Machine-learning estimates, not calculations

## litharge-type SnO, first-neighbour pair formed by one La atom in place of a host Sn atom and Y substituting for Sn
surrogate HSE06 results
binding energy (positive if they attract) (La_Sn(-1) + Y_Sn(+1) → La_Sn–Y_Sn(0)): 0.3 eV

## C in Fd-3m, substitutional Al on the C sublattice next to a Fe atom at an interstitial site
ML-HSE06 results
defect-pair binding energy for Al_C(-1) + Fe_i(+1) → Al_C–Fe_i(0): 1.72 eV

## ferroelectric orthorhombic HfO2, substitutional In on the Hf sublattice paired with the O vacancy
surrogate HSE06 results
complex binding energy with E_F at mid-gap: 0.93 eV

## wurtzite GaN in P63mc, In on Ga's site next to a vacancy of N
surrogate HSE06 results
binding energy (positive if they attract) (In_Ga(0) + v_N(+2) → In_Ga–v_N(+2)): 0.39 eV

## wurtzite AlN, 1NN complex of an extra O atom between lattice sites with Li occupying one Al site
surrogate HSE06 results
binding energy (positive if they attract) (Li_Al(-2) + O_i(-2) → Li_Al–O_i(-4)): -1.38 eV

## 4H-SiC in P63mc, one Al atom in place of a host C atom and substitutional Ti on the Si site side by side
ML-predicted HSE06 results
charge-conserving binding energy for Al_C(+1) + Ti_Si(0) → Al_C–Ti_Si(+1): 0.75 eV

## diamond cubic Si, Al replacing a Si atom next to a Mn interstitial
ML-estimated HSE06 results
neutral binding energy: 1.69 eV

## bulk 2H-MoS2, substitutional Zr on the Mo site adjacent to substitutional Cl on the S site
ML-HSE06 results
binding energy of the pair in charge state -1: 1.27 eV